Estimated by a model fitted to DFT

monoclinic HfO2 (P21/c), substitutional As on the Hf site with a single W atom replacing Hf as its nearest neighbour by estimated HSE06 → charge-conserving binding energy for As_Hf(-1) + W_Hf(+1) → As_Hf–W_Hf(0) 0.52 eV
cubic BN, 1NN complex of Ba substituting for B with a single O interstitial by ML-HSE06 (remark: shallow levels aren't counted) → energy of the +2/+1 transition above the valence band top 0.01 eV
4H-SiC, nearest-neighbor pair of a vacancy on the C site and As on the C site by ML-HSE06 (remark: shallow levels aren't counted) → +1/0 thermodynamic level (from VBM) 2.1 eV
HfZrO4 (Pc), complex of the Cu-on-Hf substitution and the La-on-Zr substitution at nearest-neighbour separation, an ordered alloy by ML-HSE06 (remark: shallow levels aren't counted) → +2/+1 transition level relative to the CBM (downward) 5.12 eV
rutile TiO2, Fe on Ti's site next to Ga on Ti's site by surrogate HSE06 → binding energy (positive if they attract) (Fe_Ti(+1) + Ga_Ti(+1) → Fe_Ti–Ga_Ti(+2)) 0.29 eV
AlN (P63mc), Mo atom at an interstitial site, q = +1, wurtzite by ML-predicted HSE06 → activation energy for migration 2.09 eV
hexagonal GaN, Mo at a site normally held by Ga immediately neighbouring one Na atom in place of a host Ga atom by ML-predicted HSE06 → binding energy (positive if they attract) (Mo_Ga(+2) + Na_Ga(-1) → Mo_Ga–Na_Ga(+1)) 2.38 eV
zinc-blende GaAs, nearest-neighbor pair of an extra, interstitial carbon atom and substitutional silicon on the arsenic sublattice by ML-HSE06 (remark: shallow levels aren't counted) → CBM-referenced depth of ε(0/-1) 0.71 eV